## In$_{0.8125}$Ga$_{0.1875}$As$_{0.75}$P$_{0.25}$/MgS interface, (001) orientation, at the in-plane lattice constant of Al$_{0.0625}$Ga$_{0.9375}$As$_{0.625}$Sb$_{0.375}$
ML-HSE06 + spin-orbit coupling results
remark: this method failed a lab check
conduction-band edge of MgS above that of In$_{0.8125}$Ga$_{0.1875}$As$_{0.75}$P$_{0.25}$: 1.16 eV

## Al$_x$Ga$_{1-x}$N (x = 0.0625)/ZnO interface, (0001) orientation, at the in-plane lattice constant of GaN
ML-HSE06 + spin-orbit coupling results
remark: this method failed a lab check
conduction-band edge of ZnO above that of Al$_{0.0625}$Ga$_{0.9375}$N: -0.46 eV

## Al$_x$Ga$_{1-x}$N (x = 0.1875)/In$_{0.25}$Al$_{0.625}$Ga$_{0.125}$N interface, (0001) orientation, at the in-plane lattice constant of GaN
ML-HSE06 + spin-orbit coupling results
remark: this method failed a lab check
conduction-band edge of In$_{0.25}$Al$_{0.625}$Ga$_{0.125}$N above that of Al$_{0.1875}$Ga$_{0.8125}$N: -0.23 eV

## Si$_{1-x}$Ge$_x$ (x = 0.75)/Hg$_{0.125}$Cd$_{0.8125}$Mg$_{0.0625}$S$_{0.9375}$Se$_{0.0625}$ interface, (110) orientation, at the in-plane lattice constant of Ge
ML-HSE06 + spin-orbit coupling results
remark: this method failed a lab check
conduction-band edge of Hg$_{0.125}$Cd$_{0.8125}$Mg$_{0.0625}$S$_{0.9375}$Se$_{0.0625}$ above that of Si$_{0.25}$Ge$_{0.75}$: -0.57 eV

## Al$_x$Ga$_{1-x}$Sb (x = 0.875)/AlAs$_{1-x}$Sb$_x$ (x = 0.6875) interface, (110) orientation, at the in-plane lattice constant of InAs
ML-HSE06 + spin-orbit coupling results
remark: this method failed a lab check
conduction-band edge of AlAs$_{0.3125}$Sb$_{0.6875}$ above that of Al$_{0.875}$Ga$_{0.125}$Sb: -0.05 eV

## InAs/In$_x$Al$_{1-x}$As (x = 0.0625) interface, (001) orientation, at the in-plane lattice constant of Al$_{0.8125}$Ga$_{0.1875}$Sb
ML-HSE06 + spin-orbit coupling results
remark: this method failed a lab check
conduction-band edge of In$_{0.0625}$Al$_{0.9375}$As above that of InAs: 0.84 eV

## Mg$_{0.375}$Cd$_{0.0625}$Zn$_{0.5625}$O/GaN interface, (10−10) orientation, at the in-plane lattice constant of GaN
ML-HSE06 + spin-orbit coupling results
remark: this method failed a lab check
conduction-band edge of GaN above that of Mg$_{0.375}$Cd$_{0.0625}$Zn$_{0.5625}$O: 0.04 eV

## Al$_x$Ga$_{1-x}$N (x = 0.5625)/In$_{0.0625}$Al$_{0.3125}$Ga$_{0.625}$N interface, (0001) orientation, at the in-plane lattice constant of GaN
ML-HSE06 + spin-orbit coupling results
remark: this method failed a lab check
conduction-band edge of In$_{0.0625}$Al$_{0.3125}$Ga$_{0.625}$N above that of Al$_{0.5625}$Ga$_{0.4375}$N: -0.50 eV

## In$_x$Al$_{1-x}$As (x = 0.4375)/Al$_{0.75}$Ga$_{0.25}$As$_{0.375}$P$_{0.625}$ interface, (001) orientation, at the in-plane lattice constant of GaAs
ML-HSE06 + spin-orbit coupling results
remark: this method failed a lab check
conduction-band edge of Al$_{0.75}$Ga$_{0.25}$As$_{0.375}$P$_{0.625}$ above that of In$_{0.4375}$Al$_{0.5625}$As: -0.24 eV

## InAs0.5P0.5/ZnS0.5625Se0.4375 on InP(110)
ML-HSE06 + spin-orbit coupling results
remark: this method failed a lab check
conduction-band edge of ZnS$_{0.5625}$Se$_{0.4375}$ above that of InAs$_{0.5}$P$_{0.5}$: 0.26 eV

## ZnO/Al$_x$Ga$_{1-x}$N (x = 0.4375) interface, (10−10) orientation, at the in-plane lattice constant of GaN
ML-HSE06 + spin-orbit coupling results
remark: this method failed a lab check
conduction-band edge of Al$_{0.4375}$Ga$_{0.5625}$N above that of ZnO: 0.80 eV

## GaAs$_{1-x}$Sb$_x$ (x = 0.5)/Al$_{0.3125}$Ga$_{0.6875}$As$_{0.9375}$Sb$_{0.0625}$ interface, (001) orientation, at the in-plane lattice constant of In$_{0.625}$Al$_{0.375}$As
ML-HSE06 + spin-orbit coupling results
remark: this method failed a lab check
conduction-band edge of Al$_{0.3125}$Ga$_{0.6875}$As$_{0.9375}$Sb$_{0.0625}$ above that of GaAs$_{0.5}$Sb$_{0.5}$: 0.01 eV